crystal & theory & remark & predicted Tauc gap [eV] \\
\hline
amorphous Si-S-Te (19 at.% S and 14 at.% Te, balance Si) & ML-r2SCAN with HSE06's shift & a learned potential made the glass; this method failed a lab check & 1.30 \\
amorphous As-Se-Nb (9 at.% Se and 4 at.% Nb, balance As) & ML-r2SCAN with HSE06's shift & a learned potential made the glass; this method failed a lab check & 0.90 \\
amorphous In-Ge-S (30 at.% Ge and 21 at.% S, balance In) & ML-r2SCAN with HSE06's shift & a learned potential made the glass; this method failed a lab check & 0.29 \\
amorphous Zr79Ta12La9 oxide & ML-r2SCAN with HSE06's shift & a learned potential made the glass; this method failed a lab check & 5.00 \\
amorphous HfYON (30.6 at.% Hf, 6.7 at.% Y, 45.1 at.% O and 17.5 at.% N) & ML-r2SCAN with HSE06's shift & a learned potential made the glass; this method failed a lab check & 3.69 \\
amorphous S-Te-Ge (27 at.% Te and 24 at.% Ge, balance S) & ML-r2SCAN with HSE06's shift & a learned potential made the glass; this method failed a lab check & 1.25 \\
amorphous bismuth silicon yttrium oxide (Si/(Bi+Si+Y) = 0.36, Y/(Bi+Si+Y) = 0.18) & ML-r2SCAN with HSE06's shift & a learned potential made the glass; this method failed a lab check & 3.92 \\
amorphous Si65Al35 oxynitride with 40% N & ML-r2SCAN with HSE06's shift & a learned potential made the glass; this method failed a lab check & 5.33 \\
amorphous GaSiBaON (20.1 at.% Ga, 14.5 at.% Si, 5.6 at.% Ba, 49.6 at.% O and 10.2 at.% N) & ML-r2SCAN with HSE06's shift & a learned potential made the glass; this method failed a lab check & 4.15 \\
amorphous MgHfON (24.2 at.% Mg, 18.3 at.% Hf, 51.2 at.% O and 6.3 at.% N) & ML-r2SCAN with HSE06's shift & a learned potential made the glass; this method failed a lab check & 4.46 \\
amorphous SiInON (29 at.% Si, 7.7 at.% In, 50.6 at.% O and 12.7 at.% N) & ML-r2SCAN with HSE06's shift & a learned potential made the glass; this method failed a lab check & 4.24 \\
amorphous Ag11Se42S47 & ML-r2SCAN with HSE06's shift & a learned potential made the glass; this method failed a lab check & 1.08 \\
amorphous zirconium lanthanum bismuth oxide (La/(Zr+La+Bi) = 0.22, Bi/(Zr+La+Bi) = 0.09) & ML-r2SCAN with HSE06's shift & a learned potential made the glass; this method failed a lab check & 4.50 \\
amorphous SiBMgON (26.6 at.% Si, 11.8 at.% B, 3.8 at.% Mg, 23.7 at.% O and 34.1 at.% N) & ML-r2SCAN with HSE06's shift & a learned potential made the glass; this method failed a lab check & 4.90 \\
amorphous boron lanthanum tantalum bismuth oxide (La/(B+La+Ta+Bi) = 0.25, Ta/(B+La+Ta+Bi) = 0.12, Bi/(B+La+Ta+Bi) = 0.11) & ML-r2SCAN with HSE06's shift & a learned potential made the glass; this method failed a lab check & 4.77 \\
amorphous S-As-P-Se (21 at.% As, 18 at.% P and 10 at.% Se, balance S) & ML-r2SCAN with HSE06's shift & a learned potential made the glass; this method failed a lab check & 2.15 \\
amorphous tin tungsten indium oxide (W/(Sn+W+In) = 0.22, In/(Sn+W+In) = 0.09) & ML-r2SCAN with HSE06's shift & a learned potential made the glass; this method failed a lab check & 3.29 \\
amorphous As46Nb9Ge45 & ML-r2SCAN with HSE06's shift & a learned potential made the glass; this method failed a lab check & 0.80 \\
amorphous Se-Te-Sb (16 at.% Te and 10 at.% Sb, balance Se) & ML-r2SCAN with HSE06's shift & a learned potential made the glass; this method failed a lab check & 0.99 \\
amorphous Mo62Si38 oxide & ML-r2SCAN with HSE06's shift & a learned potential made the glass; this method failed a lab check & 4.12 \\
amorphous tantalum aluminum yttrium oxide (Ta$_{0.79}$Al$_{0.11}$Y$_{0.1}$O$_{2.29}$) & ML-r2SCAN with HSE06's shift & a learned potential made the glass; this method failed a lab check & 4.75 \\
amorphous hafnium aluminum boron oxide (Al/(Hf+Al+B) = 0.24, B/(Hf+Al+B) = 0.04) & ML-r2SCAN with HSE06's shift & a learned potential made the glass; this method failed a lab check & 5.59 \\
amorphous silicon tantalum oxide (Ta/(Si+Ta) = 0.46) & ML-r2SCAN with HSE06's shift & a learned potential made the glass; this method failed a lab check & 5.13 \\
amorphous BZrON (36.3 at.% B, 7.4 at.% Zr, 30.4 at.% O and 25.9 at.% N) & ML-r2SCAN with HSE06's shift & a learned potential made the glass; this method failed a lab check & 4.00 \\